Estimated by a model fitted to DFT

We ran ML-r²SCAN+rVV10 on TiB (210) (Pnma) deposited on SrCaGe (001) (Pnma) (remark: this method failed a lab check: work of separation) and found that its W_sep is 1.83 J m⁻².

When NdB6 (111) (Pm-3m) deposited on Hf2S (0001) (P63/mmc) is calculated with ML-r²SCAN+rVV10, the W_sep is 3.39 J m⁻².

We ran ML-r²SCAN+rVV10 on PrPt2 (111) (Fd-3m) deposited on PbTe (100) (Fm-3m) (remark: this method failed a lab check: work of separation) and found that its W_sep is 1.76 J m⁻².

When HfB2 (0001) (P6/mmm) deposited on BeTe (111)A (F-43m) is calculated with ML-r²SCAN+rVV10 (remark: this method failed a lab check: work of separation), the W_sep is 2.55 J m⁻².

When Ni (001)/BaO (001) is calculated with ML-r²SCAN+rVV10 (remark: this method failed a lab check: a work of adhesion's change between two substrates), the W_sep is 1.13 J m⁻².

We ran ML-r²SCAN+rVV10 on P63/mmc Hf3Al3C5(0001) on Cmcm V2B3(010) and found that its W_sep is 3.65 J m⁻².

When YNi2 (100) (Fd-3m) deposited on NiGe (001) (Pnma) is calculated with ML-r²SCAN+rVV10, the W_sep is 3.19 J m⁻².

We ran ML-r²SCAN+rVV10 on Co2MnSi (111) (Fm-3m) deposited on Hf (10-10) (P63/mmc) and found that its W_sep is 4.57 J m⁻².

We ran ML-r²SCAN+rVV10 on PaAs (100) (Fm-3m) deposited on IrO2 (100) (P42/mnm) and found that its W_sep is 4.44 J m⁻².

We ran ML-r²SCAN+rVV10 on Bi3Se4 (0001) (R-3m) deposited on Ta5N6 (0001) (P63/mcm) and found that its W_sep is 1.97 J m⁻².

When ScGe (010) (Cmcm) deposited on VRh3 (111) (Pm-3m) is calculated with ML-r²SCAN+rVV10, the W_sep is 3.35 J m⁻².

We ran ML-r²SCAN+rVV10 on VB2 (10-11) (P6/mmm) deposited on Co (110) (Fm-3m) and found that its W_sep is 3.87 J m⁻².

When BaGeF6 (01-12) (R-3m) deposited on LuN (100) (Fm-3m) is calculated with ML-r²SCAN+rVV10, the W_sep is 0.92 J m⁻².

When RhSi (110) (P213) deposited on Ag3Sn (100) (Pmmn) is calculated with ML-r²SCAN+rVV10, the W_sep is 1.85 J m⁻².

We ran ML-r²SCAN+rVV10 on I4/mmm TiGa3(001) on I4/mcm Cr5B3(001) and found that its W_sep is 5.58 J m⁻².

When In2S3 (001) (I41/amd) deposited on Rb3AuO (100) (Pm-3m) is calculated with ML-r²SCAN+rVV10, the W_sep is 0.79 J m⁻².

When PtGeSe (010) (Pca21) deposited on CsF (110) (Fm-3m) is calculated with ML-r²SCAN+rVV10, the W_sep is 0.29 J m⁻².

When I41/amd Sn(100) on Pmmn Cu3Al(001) is calculated with ML-r²SCAN+rVV10, the W_sep is 1.77 J m⁻².

We ran ML-r²SCAN+rVV10 on TiN (100) (Fm-3m) deposited on CsCuO (010) (Cmcm) (remark: this method failed a lab check: work of separation) and found that its W_sep is 0.65 J m⁻².

We ran ML-r²SCAN+rVV10 on NbGa3 (101) (I4/mmm) deposited on NbPd3 (001) (I4/mmm) and found that its W_sep is 3.76 J m⁻².

When PtSi (011) (Pnma) deposited on SnSe2 (0001) (P-3m1) is calculated with ML-r²SCAN+rVV10 (remark: this method failed a lab check: work of separation), the W_sep is 0.91 J m⁻².

We ran ML-r²SCAN+rVV10 on LaH2 (111) (Fm-3m) deposited on W (110) (Im-3m) and found that its W_sep is 2.52 J m⁻².

When Nb4N5 (100) (I4/m) deposited on SrHBr (001) (P4/nmm) is calculated with ML-r²SCAN+rVV10 (remark: this method failed a lab check: work of separation), the W_sep is 0.5 J m⁻².

We ran ML-r²SCAN+rVV10 on Cu3Sn (001) (Pmmn) deposited on TiC (100) (Fm-3m) and found that its W_sep is 1.56 J m⁻².

We ran ML-r²SCAN+rVV10 on Zr2Ni (110) (I4/mcm) deposited on TiRe (100) (Pm-3m) and found that its W_sep is 5.55 J m⁻².

We ran ML-r²SCAN+rVV10 on Hf3AlN (010) (Cmcm) deposited on ZrB2 (10-11) (P6/mmm) and found that its W_sep is 4.57 J m⁻².

We ran ML-r²SCAN+rVV10 on TiAl3 (001) (I4/mmm) deposited on HfSiS (001) (P4/nmm) and found that its W_sep is 1.46 J m⁻².

We ran ML-r²SCAN+rVV10 on NbTe4 (110) (P4/mcc) deposited on MoTe2 (0001) (P63/mmc) (remark: this method failed a lab check: work of separation) and found that its W_sep is 0.23 J m⁻².

We ran ML-r²SCAN+rVV10 on Th (100) (Fm-3m) deposited on PtS2 (0001) (P-3m1) (remark: this method failed a lab check: work of separation) and found that its W_sep is 2.48 J m⁻².

We ran ML-r²SCAN+rVV10 on Al (100) (Fm-3m) deposited on TaN (10-11) (P-6m2) and found that its W_sep is 3.58 J m⁻².

When CuS (0001) (P63/mmc) deposited on BeSe (111)A (F-43m) is calculated with ML-r²SCAN+rVV10 (remark: this method failed a lab check: work of separation), the W_sep is 1.07 J m⁻².

We ran ML-r²SCAN+rVV10 on AlTi4N3 (0001) (P63/mmc) deposited on HfZrO4 (102) (P21) [ferroelectric hafnia (210)] (remark: this method failed a lab check: work of separation) and found that its W_sep is 2.43 J m⁻².